Predictions of a model fitted to DFT for possibly hypothetical materials.

ML-HSE06 + SOC gives the ZnTe/Hg0.5Cd0.5Se0.1875Te0.8125 heterojunction, pseudomorphic on CdTe(001) (remark: this method failed a lab check) a valence band step from the second layer to the first layer of -0.01 eV.
ML-DFT-r2SCAN predicts that a Sn2Cu2Ce(101) slab in I4/mmm has an electron work function of 3.14 eV.
ML-DFT-r2SCAN predicts that LaLi3 in Fm-3m has a predicted bandgap energy of 0.00 eV.
ML-DFT-r2SCAN gives a Sn6GaTa2Li13(10-11) slab in R3m an electron work function of 3.31 eV.